Estimates, from a fitted model

ML-estimated thermal conductivity [W/(m K)]:
YbMg1.9Zn0.1Bi2 is 2.4
BaCo2Sb2 is 11
europium gallium iron phosphide (Eu2Ga3Fe4P7) is 3.1
ScLiSe2 is 2.6
manganese silver arsenide (MnAgAs) is 1.6
La0.1Y0.9Se is 15
zinc tin arsenide (Zn7SnAs6) is 1.9
Nb3Ge2P4 is 11
Er(CuSe)3 is 1.0
germylene (GeH2) is 7.9
CoPO3 is 4.1
thulium rhodium chromium oxide (TmRh0.8Cr0.2O3) is 2.9
Ca1.008Mg0.7872Ni0.1968Fe0.005Mn0.003C2O6 is 4.8
Ca0.94Sn0.06F2 is 4.9
zinc chromium oxide (ZnCrO2) is 6.0
MnTeAs is 3.7